Calculated results with some random noise added

With approximate HSE06, we obtain for a vacant Si site beside Se in place of one Si atom in silicon (remark: at or just beyond a band edge in HSE06) a E(+2/+1) − E_VBM of -0.17 eV.
With approximate HSE06, we obtain for Ag_i^+1 in cubic BN an energy barrier for diffusion (excluding formation) (in all three dimensions) of 1.74 eV.
Calculations on lithium on the aluminum site beside carbon in place of one nitrogen atom in wurtzite AlN with approximate HSE06 (remark: C_N–Li_Al(+5) can rearrange into a lower defect; C_N–Li_Al(+5) may not be converged; C_N–Li_Al can rearrange into a lower defect; C_N(+4) may not be converged) yield a binding energy (positive if they attract) (C_N(+4) + Li_Al(+1) → C_N–Li_Al(+5)) of 5.76 eV.
With approximate HSE06, we obtain for As on Si's site next to C on O's site in α-quartz SiO2 [P3221] (remark: As_Si–C_O can rearrange into a lower defect) a binding energy (positive if they attract) (between neutral defects) of 3.38 eV.
With approximate HSE06, we obtain for mobile interstitial W with charge +4 in anatase TiO2 a migration barrier (in all three dimensions) of 2.21 eV.
With approximate HSE06, we obtain for Ge on Al's site next to Si on Al's site in alpha-Al2O3 a neutral binding energy of 2.75 eV.
With approximate HSE06, we obtain for the N_O-Zn_i complex in wurtzite ZnO a binding energy with pair and constituents neutral of 2.54 eV.
With approximate HSE06, we obtain for Cu on Ga's site next to Si on As's site in zinc-blende GaAs (remark: Cu_Ga–Si_As can rearrange into a lower defect) a binding energy (positive if they attract) (Cu_Ga(0) + Si_As(-1) → Cu_Ga–Si_As(-1)) of 0.45 eV.